Estimated by a model fitted to DFT

At the ML-predicted hybrid DFT (HSE06) level, phosphorus at the oxygen position next to an oxygen vacancy in alpha-quartz silica (remark: shallow levels aren't counted) shows a transition level above valence band (+2/+1) of 1.32 eV.